| compound | method | remark | valence band discontinuity ΔEv (positive if higher in the film) [eV] |
|---|---|---|---|
| cubic ZnS(110)/rhombohedral CaCO3(10-14) interface | ML-r²SCAN+rVV10 with HSE06 band edges | - | 1.83 |
| tetragonal Zr3GeO8(001)/tetragonal TeO2(101) interface | ML-r²SCAN+rVV10 with HSE06 band edges | - | -1.05 |
| cubic ZnS(110)/rhombohedral Ca2AsI(10-14) interface | ML-r²SCAN+rVV10 with HSE06 band edges | - | -1.35 |
| Pmmn CrSBr(001) on Fmmm Cs2P3(001) | ML-r²SCAN+rVV10 with HSE06 band edges | - | -1.26 |
| hexagonal SrAs(10-10)/orthorhombic CaH2(001) interface | ML-r²SCAN+rVV10 with HSE06 band edges | - | 2.14 |
| cubic TlBr(110)/hexagonal InN(11-20) interface | ML-r²SCAN+rVV10 with HSE06 band edges | - | -0.17 |
| tetragonal Ga2AsP(100) [zincblende (110)]/cubic BaZrO3(100) interface | ML-r²SCAN+rVV10 with HSE06 band edges | - | 2.45 |
| cubic HfO2(111)/tetragonal MgH2(100) interface | ML-r²SCAN+rVV10 with HSE06 band edges | - | -0.72 |
| Fm-3m Ar(110) on Fd-3m Si(110), fit 2 | ML-r²SCAN+rVV10 with HSE06 band edges | - | -5.70 |
| Fm-3m LiF(100) on Fm-3m SnTe(100), fit 2 | ML-r²SCAN+rVV10 with HSE06 band edges | - | -5.38 |
| cubic CuCl(100)/cubic Ge(100) interface, fit 2 | ML-r²SCAN+rVV10 with HSE06 band edges | - | -1.03 |
| columbite MgNb2O6(010)/monoclinic As2Se3(010) interface | ML-r²SCAN+rVV10 with HSE06 band edges | - | -2.52 |
| cubic BaS(100)/cubic Rb2TeCl6(110) interface, fit 2 | ML-r²SCAN+rVV10 with HSE06 band edges | - | 1.82 |
| tetragonal Cu2ZnSnSe4(100)/tetragonal CuGaSe2(110) interface | ML-r²SCAN+rVV10 with HSE06 band edges | - | 0.07 |
| R-3m GeSb2Te4(0001) on R-3c Al2O3(01-12) | ML-r²SCAN+rVV10 with HSE06 band edges | - | 3.28 |
| I41/a CaZnF4(101) on Amm2 BaTiO3(100) | ML-r²SCAN+rVV10 with HSE06 band edges | - | -2.24 |
| rhombohedral Al2O3(01-12)/cubic Si(100) interface, fit 2 | ML-r²SCAN+rVV10 with HSE06 band edges | - | -4.65 |
| tetragonal CaO2(001)/A-type Nd2O3(0001) interface | ML-r²SCAN+rVV10 with HSE06 band edges | 4f levels left out | -0.10 |
| Fm-3m KCl(100) on Ia-3 Sc2O3(100) | ML-r²SCAN+rVV10 with HSE06 band edges | - | -0.91 |
| Pna21 ZnGeN2(100) on P-3m1 HfS2(0001) | ML-r²SCAN+rVV10 with HSE06 band edges | - | -0.08 |
| cubic ZnS(110)/zircon-type TaBO4(110) interface | ML-r²SCAN+rVV10 with HSE06 band edges | - | 2.78 |
| Pnnm RuSb2(101) on Fd-3m S(100) | ML-r²SCAN+rVV10 with HSE06 band edges | - | 1.02 |
| orthorhombic Ca2Si(100)/cubic MgS(100) interface | ML-r²SCAN+rVV10 with HSE06 band edges | - | 2.89 |
| β-K2SO4(001)/orthorhombic BaTiO3(010) interface | ML-r²SCAN+rVV10 with HSE06 band edges | - | -1.07 |
| P63/mmc InGaO3(11-20) on C2/m MgV2O6(001) | ML-r²SCAN+rVV10 with HSE06 band edges | - | 0.18 |
| orthorhombic BaTiO3(010)/orthorhombic Sb2S3(100) interface | ML-r²SCAN+rVV10 with HSE06 band edges | - | -1.68 |
| cubic K2O(111)/rhombohedral CaCN2(01-12) interface | ML-r²SCAN+rVV10 with HSE06 band edges | - | 1.99 |
| cubic Li2S(111)/cubic Si(111) interface, fit 3 | ML-r²SCAN+rVV10 with HSE06 band edges | - | -2.04 |
| Ruddlesden-Popper Ba2ZrS4(001)/cubic SnTe(110) interface | ML-r²SCAN+rVV10 with HSE06 band edges | - | -1.76 |
| C2/c Y2GeO5(110) on P63/mmc CuScO2(11-20) | ML-r²SCAN+rVV10 with HSE06 band edges | - | -2.21 |
| P-4m2 InGaSb2(100) [zincblende (110)] on F-43m YPtSb(110), fit 2 | ML-r²SCAN+rVV10 with HSE06 band edges | - | -0.56 |
| Pnma MoO3(100) on P63mc BeO(10-10) | ML-r²SCAN+rVV10 with HSE06 band edges | - | -1.16 |